formula	space group	case	functional	remark	result
P in Ti at 450 K	-	-	ML-DFT (r2SCAN)	-	GB segregation free energy -0.69 eV
germanium(II) sulfide (GeS)	#62	aluminum dopant on a germanium site, at the allowed chemical potentials that minimize its formation energy	ML-r²SCAN+rVV10 with HSE06 band edges	further charges may be stable	formation energy ΔEf with the Fermi level at the center of the bandgap 1.68 eV
P4/nmm LaOCl(001) on C2/m As2Te3(100)	-	-	ML-r²SCAN+rVV10	this method failed a lab check	work of interfacial separation 0.21 J/m^2
P4/nmm CaHCl(001) on Fm-3m PbSe(111)	-	-	ML-r²SCAN+rVV10	this method failed a lab check	work of interfacial separation 0.17 J/m^2
In3LaZn	#119	(001) slab	ML-DFT (r2SCAN)	-	work function φ 3.82 eV
moly disulfide (MoS2)	#194	germanium dopant on a sulfur site	an ML model of the study of a defect (r²SCAN+rVV10, against HSE06's band edges)	further charges may be stable	defect formation enthalpy at mid-gap EF under the growth conditions most favourable to the defect 1.71 eV
amorphous Te-Se-Sb-As (30 at.% Se, 27 at.% Sb and 12 at.% As, balance Te)	-	-	ML-r²SCAN+rVV10	a learned potential made the glass	Young's modulus of elasticity 19.3 GPa
SrMgRh2O5	Pnnm	-	ML-DFT (r2SCAN)	-	estimated E_gap 1.47 eV
GeLi2SrTe4	#121	temperature: 300	ML-r²SCAN+rVV10	-	isotopically pure average lattice thermal conductivity at 300 K (r2SCAN, BTE) 1.42 W/(m K)
Fe4Ge2NiPd9Sn	#38	-	ML-DFT (r2SCAN)	-	bare plasma frequency ωpl 3.83 eV
BaCa2O6	#70	(011) slab	ML-DFT (r2SCAN)	-	γ_surf 0.53 J/m^2
Sc3Te	#123	-	ML-DFT (r2SCAN)	-	bulk modulus K 67 GPa
Fm-3m SrSe(100) on Cmce Ba5Sb4(100), fit 2	-	-	ML-r²SCAN+rVV10	this method failed a lab check	work of interfacial separation 0.52 J/m^2
Fr2ScCuCl6	Fm-3m	-	ML-r²SCAN+rVV10	-	hole effective mass mh* 3.09 m_e
PtY5Zn4	#123	-	ML-DFT (r2SCAN)	-	mean linear CTE at 300 K 13.0 10⁻⁶/K
amorphous titanium aluminum bismuth oxide (Al/(Ti+Al+Bi) = 0.23, Bi/(Ti+Al+Bi) = 0.2)	-	-	ML-r²SCAN+rVV10	a learned potential made the glass	Young's modulus of elasticity 107 GPa